Estimates, from a fitted model

# ML-estimated ionization energy [eV]; ML-estimated elastic modulus E [gigapascals]; ML-estimated characteristic Debye temperature [K]; ML-estimated highest phonon frequency [cm-1]
Li3CeP2 4.36 99 430 400
orthorhombic Ag2S3 (Cmc2_1, no. 36) 5.83 28.6 178 450
CdHfS3 6.64 71 239 350
Te2Cl 5.46 30.1 163 220
Mn2NbP13 5.28 249 650 520
EuHfTeF 3.56 83 209 260
Ni2SeO 5.49 105 308 440
RbZnCuF6 7.97 61 307 590